Machine-learning estimates, not calculations

Task: estimate the surrogate HSE result for Ti_{Zn}-Cr_{i} in wurtzite OZn.
Answer: binding energy (positive if they attract) (between neutral defects) 0.39 eV